Machine-learning estimates, not calculations

crystal, theory, remark, work of separation [J m⁻²]
film of NiAl (111) on Y₃Ge₄ (001), ML-r²SCAN+rVV10, -, 2.71
film of FeAl₆ (001) on K₂S₃ (110), ML-r²SCAN+rVV10, this method failed a lab check: work of separation, 1.27
film of fcc Co (100) on Ti₃O (0001), ML-r²SCAN+rVV10, -, 5.32
film of TaAs (103) on TiSe (101̄0), ML-r²SCAN+rVV10, -, 0.79
interface between Be (0001) and C-terminated Ti₃AlC (001) (antiperovskite structure), ML-r²SCAN+rVV10, "this method has passed no lab check, and failed one on pairs that react", 2.99
interface between Rh (111) and LaScO₃ (010) (orthorhombic perovskite structure), ML-r²SCAN+rVV10, this method failed a lab check: a work of adhesion's change between two substrates, 1.58
film of ZrN (100) on Cu (111), ML-r²SCAN+rVV10, -, 2.39
film of Y₃TaO₇ (110) on Bi₂Te₃ (0001), ML-r²SCAN+rVV10, -, 0.36
film of HfRu (100) on Cr₃C (011), ML-r²SCAN+rVV10, -, 5.08
film of Ag (100) on GeAsSe (001), ML-r²SCAN+rVV10, this method failed a lab check: work of separation, 0.7
film of Na₃Sb (0001) on BaAl₂O₄ (0001), ML-r²SCAN+rVV10, -, 1.84
film of MoSi₂ (001) on triclinic HfZrO₄ (001) [baddeleyite (001)], ML-r²SCAN+rVV10, this method failed a lab check: work of separation, 1.77
film of Pt₃Ge₂ (001) on cubic La (111), ML-r²SCAN+rVV10, -, 3.08
film of Rh (111) on rhombohedral LaAlO₃ (0001), ML-r²SCAN+rVV10, this method failed a lab check: work of separation, 1.15
Pm-3n Mo3Ge(110) on Pm-3m HoHg(110), ML-r²SCAN+rVV10, -, 3.32
film of WB₂ (101̄2) on PbF₄ (001), ML-r²SCAN+rVV10, this method failed a lab check: work of separation, 3.52
film of ScPd₃ (100) on SnF₄ (001), ML-r²SCAN+rVV10, this method failed a lab check: work of separation, 2.28
film of SrNb₂O₆ (010) on InGaSb₂ (100) [zincblende (110)], ML-r²SCAN+rVV10, -, 0.45
film of RuO₂ (100) on Pt₃Si (101̄), ML-r²SCAN+rVV10, -, 2.14
film of PtSi (011) on Sn (110), ML-r²SCAN+rVV10, -, 1.54
film of cubic C (111) on SrAl₄O₇ (110), ML-r²SCAN+rVV10, -, 1.78
film of cubic GeTe (110) on RbNdS₂ (101̄4), ML-r²SCAN+rVV10, -, 0.44
film of Mo₃Ge (100) on HfO₂ (001) [Pbca], ML-r²SCAN+rVV10, this method failed a lab check: work of separation, 2.26
C2/m TaTe2(20-1) on R-3m TlBiS2(10-14), ML-r²SCAN+rVV10, this method failed a lab check: work of separation, 0.39
Pmmn CuTe(001) on Fm-3m Au(100), ML-r²SCAN+rVV10, -, 0.89
film of PdGe (101) on Nb₂B₃ (111), ML-r²SCAN+rVV10, -, 2.87
interface between Zr (0001) and HfO₂ (101) (tetragonal zirconia structure), ML-r²SCAN+rVV10, this method failed a lab check: a work of adhesion's change between two substrates, 2.13
film of ZrN (100) on PtS₂ (0001), ML-r²SCAN+rVV10, this method failed a lab check: work of separation, 1.82
film of MgH₂ (110) on YCuO₂ (112̄2), ML-r²SCAN+rVV10, -, 1.12
film of Nb₅Te₄ (110) on ZrSi (010), ML-r²SCAN+rVV10, -, 1.24
film of Th (110) on InP (100), ML-r²SCAN+rVV10, this method failed a lab check: work of separation, 3.08
film of NbGe₂ (0001) on K₂PdCl₆ (111), ML-r²SCAN+rVV10, this method failed a lab check: work of separation, 1.23